Estimated by a model fitted to DFT

Pm-3m ZrIr3(111) on R-3 ZnSnF6(01-12) by estimated r2SCAN+rVV10 (remark: this method failed a lab check: work of separation) → work of separation W_sep 0.9 J/m^2
fcc Pd(111)/hexagonal Pd2Si(10-10) interface by estimated r2SCAN+rVV10 → work of separation W_sep 3.7 J/m^2
bcc Li(100)/hexagonal NdGa2(10-12) interface by estimated r2SCAN+rVV10 → work of separation W_sep 1.8 J/m^2
hexagonal NiSb(10-10)/cubic Si(100) interface by estimated r2SCAN+rVV10 (remark: this method failed a lab check: work of separation) → work of separation W_sep 1.8 J/m^2
fcc Cu(100)/hexagonal SrPd5(0001) interface by estimated r2SCAN+rVV10 → work of separation W_sep 3.5 J/m^2
tetragonal TaMoN(001)/B2 HoRh(111) interface by estimated r2SCAN+rVV10 → work of separation W_sep 2.2 J/m^2
tetragonal CdSiAs2(110)/SnSe(010) (Cmcm) interface by estimated r2SCAN+rVV10 → work of separation W_sep 0.3 J/m^2
Al(111) on LiCl(110) (rock salt structure) by estimated r2SCAN+rVV10 (remark: this method failed a lab check: a work of adhesion's change between two substrates) → work of separation W_sep 0.3 J/m^2
tetragonal Ti5Te4(100)/cubic LaCd(100) interface by estimated r2SCAN+rVV10 → work of separation W_sep 1.3 J/m^2
I4/m Ta4N5(100) on Im-3m Cr(100) by estimated r2SCAN+rVV10 → work of separation W_sep 3 J/m^2
rhombohedral ZnSnF6(01-12)/orthorhombic Si2N2O(100) interface by estimated r2SCAN+rVV10 → work of separation W_sep 2.5 J/m^2
orthorhombic IrSi(011)/rutile IrO2(101) interface by estimated r2SCAN+rVV10 → work of separation W_sep 2.4 J/m^2
Ni(001) in contact with V-terminated VB2(0001) (aluminium diboride type) by estimated r2SCAN+rVV10 (remark: this method has passed no lab check, and failed one on pairs that react) → work of separation W_sep 5.7 J/m^2
Pn-3m Ag2O(110) on P63mc BeO(11-20) by estimated r2SCAN+rVV10 → work of separation W_sep 0.9 J/m^2
C2/m NbTe2(20-1) on P-3m1 SrZn2P2(0001) by estimated r2SCAN+rVV10 (remark: this method failed a lab check: work of separation) → work of separation W_sep 0.4 J/m^2
rhombohedral KErS2(0001)/fergusonite PrNbO4(22-1) interface by estimated r2SCAN+rVV10 → work of separation W_sep 0.3 J/m^2
rhombohedral La4Ti3O12(01-12)/orthorhombic RuGa2(001) interface by estimated r2SCAN+rVV10 → work of separation W_sep 1.1 J/m^2
F-43m ZnS(111)A on Fm-3m ThO2(111) by estimated r2SCAN+rVV10 → work of separation W_sep 0.7 J/m^2
monoclinic TiO(20-1)/cubic SrZrO3(100) interface by estimated r2SCAN+rVV10 (remark: this method failed a lab check: work of separation) → work of separation W_sep 2.3 J/m^2
tetragonal Pd4S(110)/orthorhombic Ta3S2(010) interface by estimated r2SCAN+rVV10 → work of separation W_sep 1.7 J/m^2
Cu(001) in contact with MgSiN2(100) (β-NaFeO2 type) by estimated r2SCAN+rVV10 (remark: this method failed its lab check) → work of separation W_sep 1.9 J/m^2
trigonal ZrTe2(0001)/fcc Ni(100) interface by estimated r2SCAN+rVV10 → work of separation W_sep 1.6 J/m^2
α-Pt2Si(101)/orthorhombic HfSi2(021) interface by estimated r2SCAN+rVV10 → work of separation W_sep 2.5 J/m^2
hexagonal ScB2(10-11)/marcasite-type NiSb2(010) interface by estimated r2SCAN+rVV10 → work of separation W_sep 1.6 J/m^2